Machine-learning estimates, not calculations

At the surrogate r²SCAN+rVV10 level, I4/mmm TaNi2(001) on P3121 IrGe4(10-11) shows a work of separation of 3.5 J/m².
According to surrogate r²SCAN+rVV10, orthorhombic HfSi2(001) on tetragonal SnO2(110) (remark: this method failed a lab check: work of separation) has a work of separation of 1.9 J/m².